# Values estimated by a neural network for known or invented materials (not simulated directly)

ML-r2SCAN+rVV10 shifted to the HSE06 gap gives triclinic C11H14N4 [No. 2] a ν_d of 21.
ML-r2SCAN gives V3B [Pnma] an average phonon frequency ⟨ω⟩ of 322 cm^-1.
ML-r2SCAN shifted to the HSE06 gap gives orthorhombic Ca3B2P4 [No. 64] a long-wavelength refractive index of 2.9.
ML-r2SCAN gives tetragonal Rb2Pd4GeSb3 [No. 115] an interband ε_2 at 5 eV of 6.0.
ML-r2SCAN gives Cu2Au4Ga [I4/mmm] (remark: probably metallic, and in good metals electrons carry most of the heat) a κ_L,min of 0.53 W/(m·K).
ML-r2SCAN+U+rVV10 predicts that monoclinic Ga2AlVO6 [No. 15] has a magnetization of 0.00 T.
ML-r2SCAN predicts that tetragonal RaFe2As2 [No. 139] has an elastic modulus c12 of 24 GPa.
ML-r2SCAN gives monoclinic Y2RhPd [No. 11] a negative ratio of transverse to axial strain of 0.36.
ML-r2SCAN gives orthorhombic Mg5Ni2Sn12 [No. 65] a lowest principal unscreened plasma frequency of 3.8 eV.
ML-r2SCAN predicts that trigonal HfTa4V [No. 164] has an absorption cross section per unit volume of a small sphere in water from 400 to 700 nm of 18 μm²/μm³.
ML-r2SCAN gives PtMgS2 [Pnma] (at 300 K) a 4ph percentage of the scattering rate of heat-carrying modes of 7.
ML-r2SCAN predicts that RhSi3Te2 [P1] has a highest infrared-active longitudinal optical mode frequency of 437 cm^-1.